Surrogate-model predictions

Task: estimate the estimated HSE06 result for a single As atom replacing O as a nearest neighbour of Ga substituting for Zr in monoclinic ZrO2 [P21/c].
Answer: pair binding energy (As_O(-1) + Ga_Zr(-1) → As_O–Ga_Zr(-2)) 0.79 eV

Task: estimate the ML-estimated HSE06 result for a nearest-neighbor pair of a Cl_i interstitial and W at an Al site in α-Al2O3 (remark: shallow levels aren't counted).
Answer: depth of the 0/-1 level below the CBM 2.43 eV

Q: What does surrogate r2SCAN give for Ru migration by the interstitial mechanism in HfO2 [Pca21] (polar orthorhombic, charge 0)?
A: The kinetic barrier to long-range diffusion is 1.88 eV.

Task: estimate the ML-HSE06 result for Ga on Si's site next to H on C's site in 4H-SiC [P63mc] (remark: shallow levels aren't counted).
Answer: ε(-1/-2) above the valence band maximum 1.98 eV

Task: estimate the ML-predicted HSE06 result for the Sn_Si-Y_Si pair in alpha-quartz SiO2 (remark: shallow levels aren't counted).
Answer: -1/-2 level, VBM-referenced 7.13 eV

Q: What does surrogate HSE06 give for a single Si atom replacing N and a single Ca atom replacing Al side by side in wurtzite AlN [P63mc]?
A: The energy gain upon Ca_Al(-1) + Si_N(0) → Ca_Al–Si_N(-1) is 0.24 eV.

Q: What does surrogate HSE06 hybrid DFT give for interstitial cobalt neighboring interstitial vanadium in diamond cubic Si (remark: shallow levels aren't counted)?
A: The (+/0) thermodynamic transition level above the valence band edge is 0.75 eV.

Task: estimate the ML-predicted HSE06 result for Ag at a Ga site next to Sc replacing a Ga atom in wurtzite GaN.
Answer: binding energy at E_F = mid-gap 0.08 eV

Q: What does ML-HSE06 give for the Cl interstitial immediately neighbouring one O atom in an interstitial position in h-BN [P63/mmc]?
A: The stabilization energy of the pair in Cl_i(+1) + O_i(-2) → Cl_i–O_i(-1) is 4.16 eV.

Q: What does ML-estimated HSE06 give for Zn substituting for Si adjacent to a single La atom replacing Si in HfSiO4 [I41/amd] (remark: shallow levels aren't counted)?
A: The ε(-1/-2) − E_V is 1.89 eV.

Task: estimate the estimated HSE06 result for S in place of one Si atom beside Hf on the Ge site in SiGe, ordered as zinc blende (the real alloy is random).
Answer: binding energy, neutral complex from neutral partners 0.81 eV

Q: What does surrogate HSE06 give for a single Cu interstitial as a nearest neighbour of one Mn atom in an interstitial position in β-Ga2O3?
A: The fixed-charge binding energy for Cu_i(+2) + Mn_i(+2) → Cu_i–Mn_i(+4) is -0.99 eV.

Q: What does ML-HSE06 give for H hopping via vacancies in C [Fd-3m] (diamond-cubic, on C's site, paired with a vacancy of C, charge +1)?
A: The long-range migration barrier is 3.55 eV.

Task: estimate the ML-HSE06 result for Ca on Ge's site next to interstitial Ge in quartz-type GeO2.
Answer: equilibrium binding energy at the host's own trapped hole's level 0.78 eV

Task: estimate the estimated HSE06 result for Na on Hf's site next to a vacancy of Hf in HfZrO4 [Pc] (an ordered alloy).
Answer: fixed-charge binding energy (q = -5) 0.06 eV